Estimates for ideal, clean interfaces

We ran ML-r2SCAN+rVV10 on a ZrN(100)/SrHg(100) stack and found that its work of separation is 1.39 J/m^2.
We ran ML-r2SCAN+rVV10 on a TaSb2(10-1)/In(110) stack and found that its work of separation is 0.99 J/m^2.
We ran ML-r2SCAN+rVV10 on a NdS(100)/SiGe(110) stack (remark: this method failed a lab check: work of separation) and found that its work of separation is 1.42 J/m^2.
When an As2S3(010)/Sb2Te2Se(0001) stack is calculated with ML-r2SCAN+rVV10, the work of separation is 0.26 J/m^2.
When a ZrGe2(010)/BaMoO4(001) stack is calculated with ML-r2SCAN+rVV10 (remark: this method failed a lab check: work of separation), the work of separation is 0.95 J/m^2.
When a LaN(100)/Sr3P4(010) stack is calculated with ML-r2SCAN+rVV10, the work of separation is 0.67 J/m^2.
We ran ML-r2SCAN+rVV10 on P63/mmc Re(10-10) on Fm-3m Pb(111) and found that its work of separation is 2.53 J/m^2.
When a Tm(10-11)/Ni3C(10-14) stack is calculated with ML-r2SCAN+rVV10, the work of separation is 4.43 J/m^2.
When I4/mmm MoSi2(110) on P-3m1 PtSe2(0001) is calculated with ML-r2SCAN+rVV10, the work of separation is 0.98 J/m^2.
When Fm-3m Fe3Al(110) on Pmmn CuTe(001) is calculated with ML-r2SCAN+rVV10, the work of separation is 1.32 J/m^2.
When a SnTe(100)/ZnIn2Te4(001) stack is calculated with ML-r2SCAN+rVV10, the work of separation is 0.63 J/m^2.
When a BaO(100)/ThS2(100) stack is calculated with ML-r2SCAN+rVV10, the work of separation is 0.42 J/m^2.
We ran ML-r2SCAN+rVV10 on Fm-3m ScSb(100) on P63/mmc Sr(10-11) and found that its work of separation is 1.19 J/m^2.
When an Ir(110)/FePt(101) stack is calculated with ML-r2SCAN+rVV10, the work of separation is 4.12 J/m^2.
We ran ML-r2SCAN+rVV10 on a Bi2O2Se(101)/hexagonal ZnS(10-10) stack and found that its work of separation is 0.62 J/m^2.
When a Mo3Si(110)/Sc2O3(110) stack is calculated with ML-r2SCAN+rVV10 (remark: this method failed a lab check: work of separation), the work of separation is 2.17 J/m^2.